Task: estimate the ML-r²SCAN+U result for triclinic Sr5Y3Mn3Zr5O24 (#1).
Answer: E(next same-spin CB) − E(lowest CB) 0.60 eV

Q: What does ML-r²SCAN+U give for monoclinic Li3Ni4Sb3O11 (#15)?
A: The E(next same-spin CB) − E(lowest CB) is 0.25 eV.

Q: What does ML-r²SCAN+rVV10 give for trigonal potassium silver plutonium bromide KAgPuBr6 (#163)?
A: The E(next same-spin CB) − E(lowest CB) is 0.00 eV.

Q: What does ML-r²SCAN+U give for Ba6Mn9Co4Ge6O42 (C2/m)?
A: The E(next same-spin CB) − E(lowest CB) is 0.01 eV.

Q: What does ML-r²SCAN+U+rVV10 give for KNa2VCl6 (R-3)?
A: The E(next same-spin CB) − E(lowest CB) is 1.48 eV.

Q: What does ML-DFT (r2SCAN) give for Ba2PtPuO6 (C2/m)?
A: The E(next same-spin CB) − E(lowest CB) is 0.09 eV.

Q: What does ML-DFT (r2SCAN) give for monoclinic gadolinium dysprosium oxide GdDy3O6 (#5)?
A: The E(next same-spin CB) − E(lowest CB) is 0.56 eV.

Q: What does ML-r²SCAN+U give for orthorhombic calcium iron fluoride CaFe2F6 (#58)?
A: The E(next same-spin CB) − E(lowest CB) is 0.35 eV.

Q: What does ML-r²SCAN+U give for tetragonal francium potassium chromium oxide FrK2CrO4 (#121)?
A: The E(next same-spin CB) − E(lowest CB) is 0.55 eV.

Task: estimate the ML-DFT (r2SCAN) result for monoclinic K2Cr2GeTe6 (#12).
Answer: E(next same-spin CB) − E(lowest CB) 0.16 eV

Task: estimate the ML-DFT (r2SCAN) result for monoclinic K3EuMgAs2O10 (#11).
Answer: E(next same-spin CB) − E(lowest CB) 0.02 eV

Task: estimate the ML-r²SCAN+U result for monoclinic molybdenum vanadium sulfide MoVS3 (#7).
Answer: E(next same-spin CB) − E(lowest CB) 0.04 eV

Task: estimate the ML-DFT (r2SCAN) result for cubic Ba2CuNO6 (#225).
Answer: E(next same-spin CB) − E(lowest CB) 0.06 eV

Task: estimate the ML-DFT (r2SCAN) result for CaNpO4 (C2/m).
Answer: E(next same-spin CB) − E(lowest CB) 0.11 eV

Task: estimate the ML-r²SCAN+U result for Co5O7Cl3 (Pmn21).
Answer: E(next same-spin CB) − E(lowest CB) 0.03 eV

Task: estimate the ML-r²SCAN+U result for trigonal sodium calcium chromium fluoride NaCaCrF6 (#163).
Answer: E(next same-spin CB) − E(lowest CB) 0.00 eV